monoclinic Ba2Ir2AuSn3 [Cm] / ML-DFT (r2SCAN) / second-order elastic constant C12: 45 GPa
Sr18SiPt8Au2 [Pmmn] / ML-r²SCAN+rVV10 / second-order elastic constant C12: 23 GPa